README: all listed values are machine-learned estimates of what the stated method would give and should not be cited as calculations or measurements. Some random noise has been added.

At the ML-estimated HSE06 level, the binding energy (cost of moving the two defects far apart, all species neutral) for substitutional Cu on the Ga site immediately neighbouring interstitial vanadium in Ga2O3 is 5.51 eV.
Q: What is the ML-estimated HSE06 pair binding energy for the nearest-neighbour pair of N substituting for Ge and the Zn_i defect in SiGe (remark: all defects neutral)? A: about 3.36 eV.
The ML-estimated r2SCAN number for the relaxed separation work (lower of the values for leaving the impurity on the film or on the substrate) of HfO2(101) (tetragonal zirconia structure) covered first with 1.17 ML of Ti and then with In(101) (remark: not checked against measurements) is about 2.48 J/m2.
For the complex formed when interstitial Pd joins the dopant-decorated vacancy Se4V in silicon (remark: all defects neutral), ML-estimated HSE06 gives the stepwise interstitial binding energy as about 0.9 eV.
ML-estimated r2SCAN | In(101) on MgB2(10-11) (aluminium diboride structure) with S at 0.43 monolayer coverage between them (remark: not checked against measurements) | relaxed separation work (lower of the values for leaving the impurity on the film or on the substrate) | 0.8 J/m2
We report the ML-estimated HSE06 pair binding energy (energy of the isolated neutral defects minus that of the neutral pair) for hexagonal La2O3 containing a single Nb atom replacing La and P occupying one O site as nearest neighbours as 3.56 eV.
Question: For a complex of a single W interstitial and Bi at a site normally held by Se at nearest-neighbour separation in bulk 2H-WSe2, what is the pair binding strength (energy by which the neutral pair lies below its separate neutral constituents) in ML-estimated HSE06? Answer: 1.0 eV.
The entry for the Ga-on-Ge substitution at the buried interface of TaPd3-covered Ge(001) (remark: an idealized interface) records the ML-estimated r2SCAN energy of segregation (dopant at the optimal interface site minus dopant in the semiconductor) as -0.36 eV.
Using ML-estimated HSE06, we find that the binding energy (drop in energy from two distant neutral defects to one neutral pair) for the nearest-neighbour configuration of an extra Zn atom between lattice sites and As occupying one O site in rutile SnO2 is 1.5 eV.
The total binding energy (neutral cluster relative to all its separate neutral parts, positive if bound) that ML-estimated HSE06 assigns to the AlSe2V cluster in silicon is 6.81 eV.
We report the ML-estimated HSE06 association energy (energy released on pairing, with all species neutral) for an empty O lattice site and one Cu atom in an interstitial position on neighbouring sites in quartz-type GeO2 as 2.41 eV.
